Rough figures, taken from calculations and perturbed at random.

We report the approximate DFT (r2SCAN) solute-vacancy binding energy (positive = attractive) for Mn migration by the vacancy mechanism in Mo (Im-3m, bcc, on Mo's site, paired with a vacancy of Mo) as -0.02 eV.
For a system consisting of In migration by the vacancy mechanism in Ru (P63/mmc, hcp, on Ru's site, paired with a vacancy of Ru), the approximate DFT (r2SCAN) solute-vacancy binding energy (positive = attractive) is 0.52 eV.
Q: What is the approximate DFT (r2SCAN) solute-vacancy binding energy (positive = attractive) for V(Pt)-mediated Mo(Pt) diffusion in Pt? A: about 0.01 eV.
The approximate DFT (r2SCAN) result for the solute-vacancy binding energy (positive = attractive) of Mn migration by the vacancy mechanism in Cu (Fm-3m, fcc, on Cu's site, paired with a vacancy of Cu) is 0.01 eV.
In approximate DFT (r2SCAN), the solute-vacancy binding energy (positive = attractive) associated with V(Mo)-mediated Cr(Mo) diffusion in Mo is about 0.04 eV.
Checked the approximate DFT (r2SCAN) solute-vacancy binding energy (positive = attractive) for Ga migration by the vacancy mechanism in Mo (Im-3m, bcc, on Mo's site, paired with a vacancy of Mo) and got 0.26 eV.
In the approximate DFT (r2SCAN) description of Mo migration by the vacancy mechanism in Ag (Fm-3m, fcc, on Ag's site, paired with a vacancy of Ag), the solute-vacancy binding energy (positive = attractive) is 0.09 eV.
Within the approximate DFT (r2SCAN) approximation, the solute-vacancy binding energy (positive = attractive) for V(Rh)-mediated In(Rh) diffusion in Rh takes the value 0.23 eV.
Estimated solute-vacancy binding energy (positive = attractive) for V(Al)-mediated Ta(Al) diffusion in Al (approximate DFT (r2SCAN)): about 0.07 eV.
Note on V(W)-mediated In(W) diffusion in W: solute-vacancy binding energy (positive = attractive) with approximate DFT (r2SCAN) is about 0.8 eV.
When V(Pt)-mediated Mo(Pt) diffusion in Pt is treated with approximate DFT (r2SCAN), the solute-vacancy binding energy (positive = attractive) is 0.07 eV.
Within the approximate DFT (r2SCAN) approximation, the solute-vacancy binding energy (positive = attractive) for Ni migration by the vacancy mechanism in Pt (Fm-3m, fcc, on Pt's site, paired with a vacancy of Pt) takes the value about -0.02 eV.
If approximate DFT (r2SCAN) is used for V(Cu)-mediated Mn(Cu) diffusion in Cu, the resulting solute-vacancy binding energy (positive = attractive) is about 0.1 eV.
Q: What is the approximate DFT (r2SCAN) solute-vacancy binding energy (positive = attractive) for V(Al)-mediated In(Al) diffusion in Al? A: 0.26 eV.
Approximate DFT (r2SCAN) | V(Ni)-mediated Ag(Ni) diffusion in Ni | solute-vacancy binding energy (positive = attractive) | 0.3 eV
Result for V(Ti)-mediated Ru(Ti) diffusion in hcp Ti, approximate DFT (r2SCAN) level, solute-vacancy binding energy (positive = attractive): 0.2 eV.
